Surrogate-model predictions

* sapphire (alumina), Nb–Zr complex (Nb_Al–Zr_Al): estimated HSE06 hybrid DFT complex binding energy (Nb_Al²⁻ + Zr_Al⁻ → (Nb_Al–Zr_Al)³⁻, energy released on pairing) 1.41 eV
* A-lanthanum oxide, Br–K complex (Br_O–K_i): ML-predicted HSE06 hybrid DFT complex binding energy (neutral pair from neutral constituents, energy released on pairing) 1.01 eV
* wurtzite GaN (space group P63mc), interstitial Mn next to interstitial Na: surrogate HSE06 hybrid DFT complex binding energy (neutral pair from neutral constituents, energy released on pairing) 0.28 eV
* C (space group Fd-3m), Sc on C's site next to interstitial Na: ML-predicted HSE06 hybrid DFT complex binding energy (Sc_C⁰ + Na_i⁺ → (Sc_C–Na_i)⁺, energy released on pairing) 1.33 eV
* wurtzite ZnO (space group P63mc), In on Zn's site next to interstitial Li: ML-HSE06 hybrid DFT complex binding energy (EF at midgap, energy released on pairing) -0.49 eV
* 2H-WS2 (space group P63/mmc), Ga on S's site next to interstitial K: ML-estimated HSE06 hybrid DFT complex binding energy (Ga_S⁰ + K_i⁺ → (Ga_S–K_i)⁺, energy released on pairing) 0.25 eV
* Cu2O (space group Pn-3m), C on O's site next to Cd on Cu's site: ML-estimated HSE06 hybrid DFT complex binding energy (C_O⁻ + Cd_Cu⁺ → (C_O–Cd_Cu)⁰, energy released on pairing) 1.18 eV
* beta-silicon nitride, Sr–vacancy complex (Sr_Si–Vac_Si): ML-estimated HSE06 hybrid DFT complex binding energy (Sr_Si⁰ + Vac_Si⁻ → (Sr_Si–Vac_Si)⁻, energy released on pairing) 3.46 eV
* Si2N2O (space group Cmc21), Mg on Si's site next to interstitial F: estimated HSE06 hybrid DFT complex binding energy (Mg_Si⁰ + F_i⁻ → (Mg_Si–F_i)⁻, energy released on pairing) 1.64 eV
* 3C-SiC (space group F-43m), interstitial H next to interstitial Li: surrogate HSE06 hybrid DFT complex binding energy (EF at the VBM, energy released on pairing) -0.11 eV
* aluminum nitride (AlN), La–Sc complex (La_Al–Sc_Al): ML-estimated HSE06 hybrid DFT complex binding energy (EF at the VBM, energy released on pairing) 0.07 eV
* hexagonal boron nitride, Fe–Si complex (Fe_B–Si_B): ML-predicted HSE06 hybrid DFT complex binding energy (Fe_B⁻ + Si_B⁻ → (Fe_B–Si_B)²⁻, energy released on pairing) 0.45 eV